Approximate values: calculated results with some random noise added.

For Sb<sub>2</sub>Te<sub>3</sub>(0001) on K<sub>3</sub>OI(100), the approximate r2SCAN+rVV10 with HSE06 band edges hole barrier from the film into the substrate is about 0.0 eV.
Here the work of separation without relaxation for single-layer MoSe<sub>2</sub> in contact with Mo(111) is given by approximate r2SCAN+rVV10 as 1.36 J/m².
For reference, the approximate r2SCAN+rVV10 with HSE06 band edges electron barrier from the substrate into the film for hexagonal CdS(10-10) on BaMoO<sub>4</sub>(101) is about -1.6 eV.
In the approximate r2SCAN description of B in place of Ge or Si at the interface of Si on Si0.75Ge0.25(001) (0.83×10¹⁴ per cm²) (remark: the alloy is an ordered stand-in), the segregation energy from bulk Si is -0.10 eV.
For InAs<sub>1−x</sub>P<sub>x</sub> (x = 0.125)/Al<sub>x</sub>Ga<sub>1−x</sub>Sb (x = 0.5625), strained to Al<sub>0.5625</sub>Ga<sub>0.4375</sub>Sb (001), the approximate HSE06 + spin-orbit coupling hole barrier from the first layer into the second layer is -0.32 eV.
The approximate HSE06 data give the association energy (> 0 is attractive) for neutral pair from neutral constituents for the phosphorus-zirconium pair (P<sub>Si</sub>–Zr<sub>Si</sub>) in alpha-quartz silicon dioxide (P3<sub>2</sub>21, No. 154) as 0.52 eV.
Checked the approximate r2SCAN segregation energy from bulk In<sub>0.25</sub>Ga<sub>0.75</sub>N for In<sub>0.25</sub>Ga<sub>0.75</sub>N on (0001) GaN with Se substitution for N at the interface (incorporated dose: 2.85x10^14 at/cm2) and got -0.1 eV.
The highest transition-state energy among solute hops that approximate r2SCAN assigns to zirconium-vacancy-assisted migration of zirconium-site yttrium in tetragonal zirconium oxide (charge state -5) (remark: r2SCAN's barrier changed by -0.88 eV from the smaller supercell to the larger, so it may not be converged in the cell's size; The guest and the vacancy have formal charges of one sign, so they may repel, and be kept together only by the definition; With this defect the whole of the smaller supercell can distort from the tetragonal structure, and fall in r2SCAN by 0.9 eV; The lowest form's or the saddle's largest moves, in the smaller cell and then in HSE06, add up to over 0.8 Å, so HSE06's value is less sure) is about 3.11 eV.
The conduction band offset (insulator relative to the semiconductor) obtained with approximate r2SCAN with hybrid band edges for amorphous La0.6B0.4O1.5 on GaN (remark: a learned potential made the glass; this method failed a lab check: barrier for electrons) is 2.43 eV.
Method: approximate HSE06; property: trap depth E<sub>c</sub> − E<sub>t</sub> (+2/+3); structure: the phosphorus-vacancy pair (P<sub>Si</sub>–V<sub>C</sub>) in 4H-carborundum (P6<sub>3</sub>mc, No. 186); value: 2.11 eV.
The metastable trap depth E<sub>c</sub> − E<sub>t</sub> (+1/+2) obtained with approximate HSE06 for N on O's site next to Ta on Hf's site in monoclinic HfO2 (P21/c) is 4.83 eV.
Q: What is the approximate r2SCAN (VASP, relaxed, cells: 2, spin orbit: False) change in electron barrier height (ΔΦ<sub>B</sub>,n) for a-Ni<sub>0.50</sub>Si<sub>0.50</sub>/Si interface model 4 with Sn_Si in plane 3 (site 3, 4 Si in the first shell)? A: about 0.0 eV.
The segregation energy normalised per defect obtained with approximate r2SCAN (Ansatz, on a learned potential's structure, mesh ang: 32) for the C-segregated Σ5(210) boundary in Cu (interstitial position 2) is about -0.31 eV.
With exchange and correlation described by approximate r2SCAN, the most negative segregation energy for the Ag(Ta) alloy at 500 K is -0.30 eV.
Density functional theory with approximate r2SCAN puts the relative energy of the most stable configuration found at 5.07 Å separation (q = +2, closest pair set to zero) for the aluminum-chlorine pair (Al<sub>Zn</sub>–Cl<sub>Te</sub>) in cubic zinc telluride (remark: Al_Zn–Cl_Te can rearrange into a lower defect) at about -0.02 eV.
We consider the lanthanum-nitrogen pair (La<sub>Hf</sub>–N<sub>O</sub>) in ordered Hf<sub>0.5</sub>Zr<sub>0.5</sub>O<sub>2</sub> (Pc, No. 7, ordered mixed crystal), for which the approximate r2SCAN metastable trap level E<sub>t</sub> − E<sub>v</sub> (+2/+3) is 0.61 eV.
For an oxygen–scandium divacancy (V<sub>O</sub>–V<sub>Sc</sub>) in cubic scandium(III) oxide (Ia-3, No. 206), we find the approximate PBE0 association energy (> 0 is attractive) for V<sub>O</sub><sup>+1</sup> + V<sub>Sc</sub><sup>-3</sup> ⇌ (V<sub>O</sub>-V<sub>Sc</sub>)<sup>-2</sup> to be about 1.6 eV.
Our approximate HSE06 estimate of the trap level E<sub>t</sub> − E<sub>v</sub> (+1/+2) for the yttrium-vacancy pair (Y<sub>Zr</sub>–V<sub>O</sub>) in ordered Hf<sub>0.5</sub>Zr<sub>0.5</sub>O<sub>2</sub> (Pc, No. 7, ordered mixed crystal) is 0.4 eV.
